Rough figures, taken from calculations and perturbed at random

Compound  Symmetry  Case  Method  Remark  Result
diamond cubic Si  -  Au on Si's site next to interstitial H  approximate HSE06  -  complex binding energy with E_F at the conduction band's bottom 1.48 eV
monoclinic HfO2  P21/c  single O vacancy adjacent to a single S atom replacing O  approximate HSE06  S_O–v_O(+6) is lower with its parts further apart; S_O–v_O(+6) has rearranged away from the named sites; S_O–v_O(+6) may not be converged; the host may rearrange around S_O–v_O(+6); a level of S_O–v_O may be missing  defect-pair binding energy for S_O(+4) + v_O(+2) → S_O–v_O(+6) -0.98 eV
wurtzite GaN  -  one Be atom in place of a host Ga atom paired with interstitial F at nearest-neighbour distance  approximate HSE06  Be_Ga–F_i can rearrange into a lower defect; F_i can rearrange into a lower defect  binding energy evaluated at mid-gap -0.11 eV
monoclinic ZrO2  -  substitutional Ta on the Zr site and the Si_Zr substitutional defect side by side  approximate HSE06  -  binding energy (positive if they attract) (between neutral defects) 0.26 eV
wurtzite AlN  -  complex of a single N vacancy and one Be atom in place of a host Al atom at nearest-neighbour separation  approximate HSE06  -  binding energy of the pair in charge state +2 3.2 eV
α-quartz SiO2  -  As on Si's site next to interstitial O  approximate HSE06  -  pair binding energy at total charge 0 2.61 eV
θ-Al2O3  C2/m  single F atom replacing O and the Hf-on-Al substitution on neighbouring sites  approximate HSE06  -  energy released by the reaction F_O(-1) + Hf_Al(-1) → F_O–Hf_Al(-2) 1.4 eV
bixbyite In2O3  Ia-3  N in place of one O atom paired with an In vacancy  approximate HSE06  -  binding energy of the complex formed via N_O(0) + v_In(0) → N_O–v_In(0) 3.28 eV
4H-SiC  -  F on the C sublattice with the C-on-Si substitution as its nearest neighbour  approximate HSE06  -  complex binding energy for total charge +2 2.1 eV
β-Si3N4  P63/m  Al occupying one Si site immediately neighbouring the Ge_Si substitutional defect  approximate HSE06  -  binding energy (positive if they attract) (between neutral defects) -0.55 eV
cubic GaAs  -  one Ga atom in place of a host As atom adjacent to Si at a site normally held by As  approximate HSE06  -  binding energy with pair and constituents neutral 0.72 eV
hexagonal La2O3  -  H_i defect as a nearest neighbour of a single Si atom replacing La  approximate HSE06  -  pair binding energy for a Fermi level at the conduction band's bottom 0.13 eV
InGaZnO4  P2/m  nearest-neighbor pair of a gallium vacancy and a Mg_Zn substitution, an ordered alloy  approximate HSE06  the host may rearrange around Mg_Zn–v_Ga(0); the host may rearrange around v_Ga(0); v_Ga can rearrange into a lower defect  association energy for Mg_Zn(0) + v_Ga(0) → Mg_Zn–v_Ga(0) 0.09 eV
β-Ga2O3  C2/m  complex of substitutional beryllium on the gallium sublattice and lithium on the gallium site  approximate HSE06  the host may rearrange around Be_Ga–Li_Ga(+2)  equilibrium binding energy at the host's own trapped hole's level 0.59 eV
HfZrO4  Pc  Al on the Zr sublattice in the first coordination shell of one N atom in place of a host O atom, an ordered alloy  approximate HSE06  the host may rearrange around Al_Zr–N_O(+4); the host may rearrange around N_O(+5); N_O(+5) may not be converged  binding energy (positive if they attract) (Al_Zr(-1) + N_O(+5) → Al_Zr–N_O(+4)) 3.01 eV